Surrogate-model predictions

## 2H-WSe2, potassium dopant on a tungsten site next to an arsenic dopant on a tungsten site
ML-HSE06 hybrid DFT results
remark: shallow levels aren't counted
double acceptor level (-/2-) above E_v: 0.75 eV

## beta-Ga2O3 (space group C2/m), silicon dopant on a gallium site next to a molybdenum dopant on a gallium site
estimated HSE06 hybrid DFT results
pair binding energy (> 0 is attractive) for neutral defects: 0 eV

## CuAu-I ordered InGaAs2 (space group P-4m2), F on As's site next to Na on Ga's site, an ordered alloy
ML-estimated HSE06 hybrid DFT results
pair binding energy (> 0 is attractive) for neutral defects: 3.21 eV

## AlN, tungsten dopant on an aluminum site next to a sulfur dopant on a nitrogen site
ML-estimated HSE06 hybrid DFT results
pair binding energy (> 0 is attractive) for S(N)• + W(Al)× ⇌ (S(N)–W(Al))•: 0.64 eV

## Ge, vacancy-mediated titanium diffusion on the germanium sublattice, q = -2
surrogate r2SCAN meta-GGA results
migration barrier: 1.38 eV

## GaN, fluorine in an interstitial position next to cobalt in an interstitial position
estimated HSE06 hybrid DFT results
pair binding energy (> 0 is attractive) for Fermi level at the conduction band minimum: 0.9 eV

## GaAs, sodium in an interstitial position next to an arsenic-on-gallium antisite
ML-HSE06 hybrid DFT results
remark: shallow levels aren't counted
transition level (+/-) above E_v: 1.32 eV

## ZnTe, cobalt in an interstitial position next to a zinc monovacancy
ML-estimated HSE06 hybrid DFT results
remark: shallow levels aren't counted
acceptor level (0/-) below E_c: 2.09 eV

## HfZrO4 (space group Pc), Ga on Zr's site next to S on O's site, an ordered alloy
ML-HSE06 hybrid DFT results
pair binding energy (> 0 is attractive) for Ga(Zr)′′′ + S(O)× ⇌ (Ga(Zr)–S(O))′′′: 0.96 eV

## baddeleyite (ZrO2), silicon dopant on a zirconium site next to a germanium dopant on a zirconium site
ML-estimated HSE06 hybrid DFT results
pair binding energy (> 0 is attractive) for Ge(Zr)′′ + Si(Zr)′ ⇌ (Ge(Zr)–Si(Zr))′′′: 0.13 eV

## monoclinic HfO2 (space group P21/c), oxygen interstitial next to a barium dopant on a hafnium site
surrogate HSE06 hybrid DFT results
pair binding energy (> 0 is attractive) for Ba(Hf)′′ + O(i)× ⇌ (Ba(Hf)–O(i))′′: 0.97 eV

## c-In2O3, potassium in an interstitial position next to an oxygen monovacancy
ML-HSE06 hybrid DFT results
remark: shallow levels aren't counted
double donor level (2+/+) above E_v: 2.33 eV

## rutile SnO2 (space group P42/mnm), Li on Sn's site next to Y on Sn's site
estimated HSE06 hybrid DFT results
pair binding energy (> 0 is attractive) for Fermi level at the conduction band minimum: -1 eV

## alpha-Al2O3 (space group R-3c), C on Al's site next to Li on Al's site
estimated HSE06 hybrid DFT results
remark: shallow levels aren't counted
triple donor level (3+/2+) below E_c: 7.92 eV

## Nb, vacancy-mediated antimony diffusion on the niobium sublattice
ML-predicted r2SCAN meta-GGA results
migration barrier: 1.02 eV

## HfSiO4 (space group I41/amd), I migration by the vacancy mechanism, zircon-type, on O's site, paired with a vacancy of O, charge +3
ML-HSE06 hybrid DFT results
migration barrier: 3.4 eV